crystal & symmetry & system & method & remark & result \\
\hline
HgSr$_7$O$_8$ & F$\bar{4}$3m & interstitial strontium (Sr$_\text{i}$) diffusion, ion charge: 2, path: the easiest & ML-HSE06 on a learned potential's paths & - & migration energy 1.21 eV \\
SrHgGe & Pnma & - & ML-r²SCAN & - & ΔE$_f$ -0.55 eV/atom \\
Ni$_5$O$_4$ & C2/m & - & ML-r2SCAN+rVV10 & - & modulus of rigidity 89 GPa \\
LaYTe$_3$(100) surface & Pnma & - & ML-r2SCAN+rVV10 & - & ionisation energy 5.36 eV \\
LiSO & P21/c & - & ML-r²SCAN & - & effective mass (holes) 2.45 m_0 \\
MgSiTeO$_6$ & P$\bar{3}$1c & neutral tellurium-site vacancy (VTe), μ_Te at the Te-rich limit & ML-r²SCAN & - & ΔE$_f$ 10.80 eV \\
In$_{0.875}$Al$_{0.125}$As/In$_{0.9375}$Al$_{0.0625}$As$_{0.4375}$P$_{0.5625}$, (110) orientation, at the in-plane lattice constant of InAs & - & - & ML-HSE06 with spin–orbit coupling & this method failed a lab check & CBM of In$_{0.9375}$Al$_{0.0625}$As$_{0.4375}$P$_{0.5625}$ relative to In$_{0.875}$Al$_{0.125}$As 0.09 eV \\
MnCrVO$_6$(110) surface & P4$_2$nm & - & ML-r2SCAN+U & - & surface energy σ 0.98 J/m^2 \\
CrPSe$_3$S & C2/m & - & ML-r2SCAN+rVV10 & - & bulk modulus K 29.8 GPa \\
monolayer ZrNCl on CuZn(110) & - & - & ML-r2SCAN+rVV10 & - & unrelaxed work of adhesion 0.28 J/m^2 \\
CrGa$_2$Zn & P4/mmm & - & ML-r²SCAN & - & ΔE$_f$ -0.04 eV/atom \\
FeB-type ZrGe(010) surface & - & - & ML-r²SCAN & - & WF 3.67 eV \\
ZnAgPd$_2$Pt$_8$ & P4/mmm & - & ML-r²SCAN & - & bulk modulus K 224 GPa \\
Sn$_2$IF$_3$ & C222$_1$ & - & ML-r²SCAN & - & ΔE$_f$ -1.96 eV/atom \\
Cu$_5$Si$_2$S & I4/mmm & - & ML-r2SCAN+rVV10 & - & modulus of rigidity 36.5 GPa \\
Na$_3$GaCr$_2$S$_6$ & C2/m & - & ML-r²SCAN & - & ΔE$_f$ -1.20 eV/atom \\
Cr(110)/MgO(100) stack & - & - & ML-r2SCAN+rVV10 & this method failed a lab check & work per unit area to separate the interface into two free surfaces 0.90 J/m^2 \\
SbB$_3$O$_6$ & P6$_3$ & neutral oxygen-site vacancy (VO), μ_O at the O-rich limit & ML-r²SCAN & - & ΔE$_f$ 5.20 eV \\
IrSbSe & P213 & Br on Se's site & ML-DD-RSH-CAM & further charges may be stable & (1+/0) defect level above the top of the valence band 1.70 eV \\
TiRh$_3$ contact to ZnS(110) & - & - & ML-r2SCAN with HSE06 band edges & this method failed a lab check & electron injection barrier 1.27 eV \\
a-W$_{0.83}$B$_{0.17}$O$_x$N$_y$ (N/(N+O) = 0.68) & - & - & ML-r2SCAN+rVV10 & a learned potential made the glass & Young's modulus 129 GPa \\
Sn(100) contact to ML SnSe$_2$ & - & - & ML-r2SCAN+rVV10 & - & unrelaxed work of adhesion 0.70 J/m^2 \\
a-HfO$_x$N$_y$ (N/(N+O) = 0.65) & - & - & ML-r2SCAN+rVV10 & a learned potential made the glass & Young's modulus 169 GPa \\
Mn$_9$Si$_8$Ni$_3$Ge & Pmmn & - & ML-r²SCAN & - & predicted band gap E$_g$ 0.00 eV \\